TiPt8 on Si(111), with segregated Y was studied in ML-r²SCAN, where its interface energy per unit area equals -1.76 J/m^2.
Within ML-r²SCAN, the ZnO(000-1)–ZrNi₂Ga interface is found to have an interface energy per unit area of -2.47 J/m^2.
the Ge(001)–CuAl₂ interface was studied in ML-r²SCAN, where its interface energy per unit area equals 0.93 J/m^2.
the CdSe(0001)–Mg₂La interface was studied in ML-r²SCAN, where its interface energy per unit area equals -2.10 J/m^2.
Ho on BeTe(001) was studied in ML-r²SCAN, where its interface energy per unit area equals -1.48 J/m^2.
TaC on ZnTe(001) was studied in ML-r²SCAN, where its interface energy per unit area equals 1.40 J/m^2.
the Si(111)–Er₅Si₃ interface, with S segregated at the interface was studied in ML-r²SCAN, where its interface energy per unit area equals -0.40 J/m^2.
ZrB12 on AlGaN2(0001) was studied in ML-r²SCAN, where its interface energy per unit area equals 0.21 J/m^2.
the AlN(000-1)–HfB₂ interface was studied in ML-r²SCAN, where its interface energy per unit area equals 2.24 J/m^2.
the Ge(110)–WN interface was studied in ML-r²SCAN, where its interface energy per unit area equals -0.76 J/m^2.
the InP(110)–Pt₃In interface was studied in ML-r²SCAN, where its interface energy per unit area equals 0.08 J/m^2.
the AlGaAs₂(110)–Mg₃La interface was studied in ML-r²SCAN, where its interface energy per unit area equals -0.84 J/m^2.